Values estimated by a neural network (not simulated directly):

We ran ML-HSE06 + spin-orbit coupling on In0.3125Ga0.6875As0.375Sb0.625/In0.3125Al0.6875As on In0.3125Ga0.6875As0.625Sb0.375(001) (remark: this method failed a lab check) and found that its hole barrier from In0.3125Ga0.6875As0.375Sb0.625 into In0.3125Al0.6875As is 0.80 eV.
When InAs/In0.5625Al0.1875Ga0.25As0.8125Sb0.1875 on GaAs0.5625Sb0.4375(001) is calculated with ML-HSE06 + spin-orbit coupling (remark: this method failed a lab check), the hole barrier from InAs into In0.5625Al0.1875Ga0.25As0.8125Sb0.1875 is -0.04 eV.
When an In0.125Ga0.875As0.1875Sb0.8125/InP heterostructure (substrate: InP(001)) is calculated with ML-HSE06 + spin-orbit coupling (remark: this method failed a lab check), the hole barrier from In0.125Ga0.875As0.1875Sb0.8125 into InP is 1.18 eV.
We ran ML-HSE06 + spin-orbit coupling on GaAs/Al0.125Ga0.875As0.1875P0.8125 on GaAs(001) (remark: this method failed a lab check) and found that its hole barrier from GaAs into Al0.125Ga0.875As0.1875P0.8125 is 0.29 eV.
When a Ge1−xSnx (x = 0.0625)/Si1−xGex (x = 0.15625) heterostructure (substrate: Ge(110)) is calculated with ML-HSE06 + spin-orbit coupling (remark: this method failed a lab check), the hole barrier from Ge0.9375Sn0.0625 into Si0.84375Ge0.15625 is 0.63 eV.
We ran ML-HSE06 + spin-orbit coupling on an In0.125Al0.6875Ga0.1875N/AlxGa1−xN (x = 0.5) heterostructure (substrate: ZnO(10−10)) (remark: this method failed a lab check) and found that its hole barrier from In0.125Al0.6875Ga0.1875N into Al0.5Ga0.5N is -0.07 eV.
We ran ML-HSE06 + spin-orbit coupling on an In0.1875Al0.8125As0.4375Sb0.5625/In0.6875Al0.3125As0.1875P0.8125 heterostructure (substrate: GaSb(001)) (remark: this method failed a lab check) and found that its hole barrier from In0.1875Al0.8125As0.4375Sb0.5625 into In0.6875Al0.3125As0.1875P0.8125 is 0.30 eV.
We ran ML-HSE06 + spin-orbit coupling on In0.1875Al0.8125N/In0.0625Al0.75Ga0.1875N on GaN(0001) (remark: this method failed a lab check) and found that its hole barrier from In0.1875Al0.8125N into In0.0625Al0.75Ga0.1875N is 0.10 eV.